CoNi3 (space group Pmmn, no. 59) | ML-DFT (PBEsol) | ρ(300 K) 2.4 uOhm cm
Sn5SeS4 (space group P42/m) | ML-DFT (r2SCAN) | ρ(300 K) 72 uOhm cm
TiB2 (space group I41/amd) | ML-DFT (r2SCAN) | ρ(300 K) 8 uOhm cm
TiSnW2Se8 (space group Pmm2) | ML-DFT (r2SCAN) | ρ(300 K) 84 uOhm cm
SmMnC2 (space group Amm2, no. 38) | ML-DFT (PBEsol) | ρ(300 K) 87 uOhm cm
Zr4N3 (space group R-3m, no. 166) | ML-DFT (r2SCAN) | ρ(300 K) 46 uOhm cm
Ba3Sr3Y2Cu3Si9 (space group Fmmm, no. 69) | ML-DFT (r2SCAN) | ρ(300 K) 97 uOhm cm
Nb8Ge (space group I4/mmm, no. 139) | ML-DFT (PBEsol) | ρ(300 K) 56 uOhm cm
Pb2BiTe (space group P-1) | ML-PBEsol with spin–orbit coupling | ρ(300 K) 80 uOhm cm
Y3Si5 (space group Cmcm, no. 63) | ML-DFT (r2SCAN) | ρ(300 K) 53 uOhm cm
GaBi3Sb3Mo2O18 (space group P-31c, no. 163) | ML-DFT (r2SCAN) | ρ(300 K) 83 uOhm cm
Zn5Rh4Sn10 (space group P4/mbm, no. 127) | ML-DFT (PBEsol) | ρ(300 K) 56 uOhm cm
Ga6Zn7 (space group R-3m, no. 166) | ML-DFT (r2SCAN) | ρ(300 K) 13 uOhm cm
Co5RhAl6 (space group Cmmm) | ML-DFT (r2SCAN) | ρ(300 K) 6 uOhm cm
Hf3ScIn2B2 (space group P3m1, no. 156) | ML-DFT (r2SCAN) | ρ(300 K) 24 uOhm cm
LuTh3C4 (space group Cm, no. 8) | ML-DFT (PBEsol) | ρ(300 K) 78 uOhm cm
Hf2TaBe6Nb (space group R-3m, no. 166) | ML-DFT (r2SCAN) | ρ(300 K) 27 uOhm cm
BaCaMgZn (space group F-43m) | ML-DFT (PBEsol) | ρ(300 K) 40 uOhm cm
Rb2Zr18NbN24 (space group P-6, no. 174) | ML-DFT (r2SCAN) | ρ(300 K) 107 uOhm cm
ZrCuGeP (space group P4/nmm) | ML-DFT (r2SCAN) | ρ(300 K) 17 uOhm cm
CaAgIn4 (space group Cmcm, no. 63) | ML-DFT (r2SCAN) | ρ(300 K) 21 uOhm cm
BaCaTiWO6 (space group Cmme, no. 67) | ML-DFT (r2SCAN) | ρ(300 K) 32 uOhm cm
CaFeSi (space group P4/nmm, no. 129) | ML-DFT (r2SCAN) | ρ(300 K) 60 uOhm cm
Zr4W3N4 (space group P4212, no. 90) | ML-DFT (r2SCAN) | ρ(300 K) 37 uOhm cm